Learned estimates of DFT results for known or invented materials

ML-r²SCAN+rVV10 with HSE06 band edges run on TiO2-terminated SrTiO3 (001) covered by Pd (111) finished: electron barrier = 0.79 eV
ML-r²SCAN with hybrid band edges run on film of amorphous Dy0.7Pr0.3O1.5 on 4H-SiC (remark: a learned potential made the glass; this method failed a lab check; 4f levels left out) finished: electron barrier = -0.22 eV
ML-HSE06 + spin-orbit coupling run on GaAs0.75Sb0.25/In0.9375Ga0.0625P on GaAs0.625Sb0.375(001) (remark: this method failed a lab check) finished: hole barrier from the first layer into the second = 0.69 eV
ML-DFT (r2SCAN) run on orthorhombic BaO4RbSb (No. 19) finished: electronic permittivity = 3.09